Calculated results with some random noise added

{"formula": "cubic Y₂O₃", "case": "Hf-on-Y substitution", "xc": "approximate HSE06", "(0/-) CTL below the CBM [eV]": 0.16}